Within ML-r2SCAN meta-GGA, AsLaS3 (Pnma) is found to have a predicted band-gap energy of 0.94 eV.
Te3RhIn2 (Pnma) was studied in ML-r2SCAN meta-GGA, where its predicted band-gap energy equals 0.00 eV.
Within ML-r2SCAN meta-GGA, La6FeAu2 (P21/c) is found to have a predicted band-gap energy of 0.00 eV.
TlCu3S2 (P-3m1) was studied in ML-r2SCAN meta-GGA, where its predicted band-gap energy equals 1.02 eV.
Within ML-r²SCAN+U, LaP6PuSr3 (P21/c) is found to have a predicted band-gap energy of 0.51 eV.
Within ML-optB86b-vdW, CaI2Mg3N2 (Cm) is found to have a predicted band-gap energy of 2.39 eV.
Within ML-r2SCAN meta-GGA, GaLa3O9Sc2 (C2/c) is found to have a predicted band-gap energy of 4.64 eV.
Be2ZnZr2 (Cm) was studied in ML-r2SCAN meta-GGA, where its predicted band-gap energy equals 0.00 eV.
YV3N6 (P21/m) was studied in ML-r2SCAN meta-GGA, where its predicted band-gap energy equals 0.15 eV.
Within ML-r²SCAN+rVV10, AuLa5Mn4S2Se9 (P3m1) is found to have a predicted band-gap energy of 1.38 eV.
Within ML-r²SCAN+rVV10, Sr3Ac2UAs6 (Pbcm) is found to have a predicted band-gap energy of 0.60 eV.
Within ML-r2SCAN meta-GGA, Au2Ca4Pt9SrZn (Immm) is found to have a predicted band-gap energy of 0.00 eV.
BaC5Ga2Ge6 (Cmc21) was studied in ML-r2SCAN meta-GGA, where its predicted band-gap energy equals 0.37 eV.
PtS4SnZn2 (I-4) was studied in ML-r²SCAN+rVV10, where its predicted band-gap energy equals 0.23 eV.
Hf9In2Pd10V3 (P-42m) was studied in ML-r2SCAN meta-GGA, where its predicted band-gap energy equals 0.00 eV.
LaIrCu (C2/c) was studied in ML-r2SCAN meta-GGA, where its predicted band-gap energy equals 0.00 eV.
MgNi2Bi (Amm2) was studied in ML-r²SCAN+rVV10, where its predicted band-gap energy equals 0.00 eV.
AlCa3O12RhSi3 (Ia-3) was studied in ML-r²SCAN+U, where its predicted band-gap energy equals 2.71 eV.
Within ML-r2SCAN meta-GGA, ScZrTiAl (P4/nmm) is found to have a predicted band-gap energy of 0.00 eV.
Sc4Ga2O (I4/mmm) was studied in ML-r²SCAN+rVV10, where its predicted band-gap energy equals 0.00 eV.
Y2Fe2CoIr (C2/m) was studied in ML-r2SCAN meta-GGA, where its predicted band-gap energy equals 0.00 eV.
Fe3Co5NiGaSi2 (Pmn21) was studied in ML-r2SCAN meta-GGA, where its predicted band-gap energy equals 0.00 eV.
Within ML-r2SCAN meta-GGA, Sc4Ir3Ag (R-3m) is found to have a predicted band-gap energy of 0.00 eV.
Ca4DyZrGa8Pt6 (Pmmm) was studied in ML-r2SCAN meta-GGA (remark: 4f levels left out), where its predicted band-gap energy equals 0.00 eV.